| compound | space group | method | ΔE$_f$ [eV atom⁻¹] |
|---|---|---|---|
| SrMg$_4$Tl$_2$ | P4$_2$/mnm, #136 | ML-DFT-r2SCAN | -0.2 |